ML estimates for known or invented materials (not calculations).

Calculations on Sc and P on each other's sites in K3Sc(PO4)2 (P-3) (charge: 0) with ML-r2SCAN yield a close anti-site pair energy of 4.04 eV.
Calculations on a pair of Tl_Th and Th_Tl antisite defects in Fr4Th3Tl2Cl18 (Cc, no. 9) (charge: 0) with ML-r2SCAN+rVV10 yield a close anti-site pair energy of 1.01 eV.
With ML-r2SCAN, we obtain for a pair of Te_Al and Al_Te antisite defects in Y2Sc3Al5Te3C5S2 (C2, no. 5) (charge: 0) a close anti-site pair energy of 4.74 eV.
With ML-r2SCAN, we obtain for a pair of Fe_Co and Co_Fe antisite defects in Fe2CoB (Pnma, no. 62) (charge: 0) a close anti-site pair energy of 0.23 eV.
Calculations on a pair of Mg_Ba and Ba_Mg antisite defects in BaMgPd (Pnma, no. 62) (charge: 0) with ML-r2SCAN yield a close anti-site pair energy of 1.21 eV.
With ML-r2SCAN, we obtain for Pt and Co on each other's sites in CoPt3 (P4/mmm) (charge: 0) a close anti-site pair energy of 0.42 eV.
Calculations on a pair of Ge_Te and Te_Ge antisite defects in GeTe3O8 (Ia-3, no. 206) (charge: 0) with ML-r2SCAN yield a close anti-site pair energy of 3.47 eV.
With ML-r2SCAN, we obtain for a pair of Ge_Pt and Pt_Ge antisite defects in Pt3Ge (I-4, no. 82) (charge: 0) a close anti-site pair energy of 1.56 eV.
Calculations on a pair of Sn_Nb and Nb_Sn antisite defects in SnNb3S6 (P63/mcm, no. 193) (charge: 0) with ML-r2SCAN yield a close anti-site pair energy of 3.58 eV.
With ML-r2SCAN, we obtain for a pair of Ta_Zr and Zr_Ta antisite defects in Sc5Zr2Ta3Os10 (R3m, no. 160) (charge: 0) a close anti-site pair energy of -0.23 eV.
With ML-r2SCAN, we obtain for a pair of Sn_Li and Li_Sn antisite defects in LiPt2Sn (Fm-3m, no. 225) (charge: 0) a close anti-site pair energy of 1.05 eV.
Calculations on a pair of Cr_Cu and Cu_Cr antisite defects in Na2Cu2CrTe4 (C2/m, no. 12) (charge: 0) with ML-r2SCAN yield a close anti-site pair energy of 0.82 eV.